Compound, Space group, Case, Method, Remark, Result
PtTe4, Pmna, (010) surface, ML-r2SCAN, -, nitrogen adsorption energy calculated with the r²SCAN functional 2.33 eV
monoclinic Ge2AsO6, "C2/m, no. 12", -, ML-r2SCAN+rVV10, -, shear elastic modulus 83 GPa
MgNi2Pd8, P-1, "neutral Mg vacancy, Mg-rich", ML-r2SCAN, -, defect formation enthalpy ΔHf 3.08 eV
Al0.5Ga0.5As/Ge0.90625Sn0.09375 on GaAs(001), -, -, ML-HSE06 with spin–orbit coupling, this method failed a lab check, CBO (second layer − the first layer) -0.39 eV
orthorhombic RuSc3, "Cmcm, no. 63", -, ML-r2SCAN, -, plasma energy 2.27 eV
"a-As-Se-Ge (32 at.% Se and 21 at.% Ge, balance As)", -, -, ML-r2SCAN+D3, a learned potential made the glass, estimated band gap Eg excluding band-tail states 1.40 eV
rhombohedral CuAlO2(01-12)/Al4C3(0001) interface, -, -, ML-r2SCAN+rVV10 with HSE06 band edges, -, VBO (film − the substrate) -0.93 eV
triclinic ordered Rb0.5Li0.5GaSI2, "P1, no. 1", (010) slab, ML-r2SCAN, -, surface energy per unit area 0.12 J/m2